Estimated by a model fitted to DFT

- cubic LaZn(110) grown on body-centered cubic Li(100): surrogate r2SCAN+rVV10 work of separation 1.1 J/m²
- tetragonal CoSn2(101) grown on cubic HfB12(110): surrogate r2SCAN+rVV10 work of separation 2.57 J/m²
- rhombohedral NaRhO2(0001) grown on trigonal HfS2(0001): surrogate r2SCAN+rVV10 work of separation 0.84 J/m²
- B2 HoHg(100) grown on tetragonal BaNb4O6(100): surrogate r2SCAN+rVV10 work of separation 2.91 J/m²
- rhombohedral RbDyO2(0001) grown on orthorhombic ZnSiN2(100): surrogate r2SCAN+rVV10 work of separation 0.54 J/m²
- P-3m1 HfSe2(0001) on I4/mmm K2HgO2(001): surrogate r2SCAN+rVV10 work of separation 0.28 J/m²
- orthorhombic Ni2Si(001) grown on face-centered cubic Pb(100): surrogate r2SCAN+rVV10 work of separation 1.94 J/m²
- face-centered cubic Rh(100) grown on cubic Si(100): surrogate r2SCAN+rVV10 (remark: this method failed a lab check: work of separation) work of separation 5.72 J/m²
- GdFeO3-type SrRuO3(010) grown on orthorhombic IrGe(001): surrogate r2SCAN+rVV10 work of separation 1.92 J/m²
- orthorhombic AgCu2PS4(010) grown on orthorhombic FeSi2(110): surrogate r2SCAN+rVV10 work of separation 1.31 J/m²
- Im-3m Cr(110) on P63/mcm Hf5Al3N(10-10): surrogate r2SCAN+rVV10 work of separation 3.57 J/m²
- Pm-3m TiIr3(111) on Pnma YScO3(110): surrogate r2SCAN+rVV10 (remark: this method failed a lab check: work of separation) work of separation 2.04 J/m²